Estimates, from a fitted model

For each compound: ML-estimated θ_D [K]; ML-estimated isotropic shear modulus [gigapascals]; ML-estimated elastic modulus [GPa]; ML-estimated volume per atom [Å³]
Hf0.18Ti0.82 intermetallic, 320, 45.0, 120, 18.5
MgLuPt, 210, 31.9, 90, 20
MgOs2, 310, 82, 210, 15.7
CoGe0.12Si2.88P3, 610, 88, 210, 15.5
CuZr(ONa)6 (Pnnn, No. 48), 450, 37.1, 90, 13.1
Hg5S4Se, 150, 15.4, 41, 25
KAlSb4 (potassium aluminum antimonide), 190, 14.7, 36, 33
K4Fe2O5, 320, 18.3, 49, 17.3
TlAl0.99Ga0.01Ge (thallium aluminum gallium germanide), 170, 16.8, 44, 23
Cs0.6Rb0.4NiP (cesium rubidium nickel phosphide), 200, 16.4, 43, 26
Bi2Pb intermetallic, 110, 11.5, 31, 32
Sr2MgGe2Ni, 270, 29.8, 73, 24
HfGdMn intermetallic, 210, 34.6, 90, 22
NbMn1.8Mg0.2 intermetallic, 410, 85, 210, 14.3
Y2Re3Ge5 (yttrium rhenium germanide), 320, 72, 190, 17.6
Cu14Ta3Ge8, 310, 54, 150, 13.7
Zr0.92Hf0.08H3.1 (zirconium hafnium hydride) (P63/mcm, No. 193), 520, 55, 140, 7.7
Ta0.38Hf0.62 intermetallic, 150, 33.1, 90, 21
Ca2Ni17, 410, 68, 180, 12.6
Ir0.9Sb0.6468La0.1932Se, 300, 72, 180, 20
LaTi2P12Ru4, 540, 102, 250, 15.2
Hf0.13V0.87 intermetallic, 310, 39.7, 100, 14.9
Al2Co intermetallic, 580, 80, 200, 13.7
CoPd7 intermetallic, 300, 58, 160, 14.4